Ni(111) on BaO(110) (rock salt structure) was studied in ML-r2SCAN+rVV10 (remark: this method failed a lab check), where its work of adhesion (at most twice the metal's surface energy) equals 1.3 J/m². Within ML-r2SCAN+rVV10, the Y (0001)–tugarinovite-type MoO₂ (010) interface (remark: this method failed a lab check) is found to have a work of adhesion (at most twice the metal's surface energy) of 2.4 J/m². Within ML-r2SCAN+rVV10, the Zn (0001)–scheelite-type HfGeO₄ (112) interface (remark: this method failed a lab check) is found to have a work of adhesion (at most twice the metal's surface energy) of 1.1 J/m². the CuAu (101)–ZrO₂ (110) (polar orthorhombic hafnia type) interface was studied in ML-r2SCAN+rVV10 (remark: this method failed a lab check), where its work of adhesion (at most twice the metal's surface energy) equals 1.2 J/m². the Bi (0001)–TaN-terminated ε-Fe2N-type Ta₂N (112̄1) interface was studied in ML-r2SCAN+rVV10 (remark: this method failed a lab check), where its work of adhesion (at most twice the metal's surface energy) equals 0.6 J/m². Within ML-r2SCAN+rVV10, the RuAl (110)–Si₃N₄ (0001) (α-silicon nitride type) interface (remark: this method failed a lab check) is found to have a work of adhesion (at most twice the metal's surface energy) of 2.5 J/m². Within ML-r2SCAN+rVV10, the Re (0001)–BaO-terminated cubic perovskite-type BaZrO₃ (001) interface (remark: this method failed a lab check) is found to have a work of adhesion (at most twice the metal's surface energy) of 0.9 J/m². the La (111)–TiO2-terminated cubic perovskite-type SrTiO₃ (001) interface was studied in ML-r2SCAN+rVV10 (remark: this method failed a lab check), where its work of adhesion (at most twice the metal's surface energy) equals 1.9 J/m².